The numbers that follow are not calculations or measurements: all are machine-learned estimates of what the specified method would give. Some random noise has been added.

Estimated HSE06 hybrid DFT association energy (neutral defects, positive = bound) for a sodium substitutional on germanium neighboring boron in an interstitial position (Na_Ge–B_i) in tetragonal GeO2: 6.2 eV.
The short answer is that the estimated HSE06 hybrid DFT binding energy of the complex (neutral defects, positive = bound) for interstitial Cl next to interstitial W in C (Fd-3m) is 5.6 eV.
For a system consisting of the Ti<sub>3</sub>Rh<sub>5</sub> (relaxed from COD 1523696)/SiGe(100) heterointerface hosting substitutional Ga on the Si site (remark: an idealized interface), the estimated r2SCAN meta-GGA energy of segregation (dopant at the optimal interface site minus dopant in the semiconductor) is about -0.7 eV.
Estimated r2SCAN meta-GGA predicts the relaxed separation work (lower of the values for leaving the impurity on the film or on the substrate) for the Sb(0001)/Sr<sub>2</sub>TiO<sub>4</sub>(001) boundary decorated with H at 1 monolayer coverage (remark: not checked against measurements) to be 0.30 J m⁻².
Entry for interstitial Au next to interstitial vanadium in zinc-blende SiGe (F-43m, an ordered alloy): estimated HSE06 hybrid DFT pairing energy (neutral pair from neutral constituents, positive = bound) = 1.4 eV.
Modelling the Au(111)/La<sub>2</sub>O<sub>3</sub>(0001) interface with Ti at an areal density of 10.7 nm^-2 (remark: this method failed a lab check: a work of adhesion's change between two substrates) with estimated r2SCAN+rVV10, one finds that the impurity-modified work of separation is 2.40 J m⁻².
The predicted interfacial work of separation for Au(111)/Ta-terminated Ta<sub>2</sub>N(0001) with 8.3e14 atoms/cm² of O between film and substrate (remark: this method has passed no lab check, and failed one on pairs that react), using estimated r2SCAN+rVV10, is about 0.9 J m⁻².
For reference, the estimated r2SCAN meta-GGA bulk-to-interface segregation energy for the P-on-Si substitution placed at the PdGa-on-Si(110) interface (remark: an idealized interface) is -0.94 eV.
Estimated HSE06 hybrid DFT | the Bi2Sn2V complex in diamond cubic Si (remark: all defects neutral) | total cluster binding energy | about 5.1 eV
With the estimated r2SCAN+rVV10 functional, the separation energy per unit area (after relaxation, impurity kept on the side that minimizes the energy) for Bi(0001) on B-terminated HfB<sub>2</sub>(0001) with Mn at 4.5 atoms per nm² between them (remark: this method has passed no lab check, and failed one on pairs that react) works out to 1.9 J m⁻².
